orthorhombic Y3Sc9Ga36Cu8 (Imm2) by ML-r2SCAN → interband ε2 (1.5 eV) 38.8
Ti2Se3O (P-6m2) by ML-r²SCAN+rVV10 → formation energy with spin-orbit coupling -1.70 eV/atom